Estimates from a network trained on simulations for real and hypothetical materials (not calculations):

Within ML-r²SCAN, tetragonal Sc5MnSe4 (I4/mmm, tetragonal) is found to have an ω_p of 3.0 eV.